Surrogate-model predictions

We ran ML-r2SCAN+rVV10 on the W(110)/C40-structured TaSi2(0001) interface (remark: this method has passed no lab check, and failed one on pairs that react) and found that its work of separation is 5.1 J m⁻².